Surrogate-model predictions

compound  case  method  remark  0/-1 level below the conduction band minimum [eV]
monoclinic ZrO2  B on the Zr sublattice adjacent to one Mg atom in place of a host Zr atom  ML-HSE06  shallow levels aren't counted  4.03